Surrogate-model predictions

Compound & Space group & System & Method & Remark & Result \\
\hline
elemental silicon-I & - & copper-chlorine pair (Cu_Si–Cl_Si) & surrogate hybrid DFT (HSE06) & shallow levels aren't counted & transition level above valence band (0/-1) 1.13 eV \\
4H-carborundum & P63mc & diffusion of the In_Si-Vac_Si complex, q = +1 & ML-DFT (r2SCAN) & - & migration barrier 6.49 eV \\
β-gallium sesquioxide & C2/m & iron-magnesium pair (Fe_i–Mg_Ga) & surrogate hybrid DFT (HSE06) & - & binding energy (positive if they attract) (Mg_Ga(0) + Fe_i(+2) → Mg_Ga–Fe_i(+2)) 0.64 eV \\
wurtzite aluminium nitride & P63mc & Fe_i migration, q = +3 & ML-estimated DFT (r2SCAN) & - & migration barrier 2.09 eV \\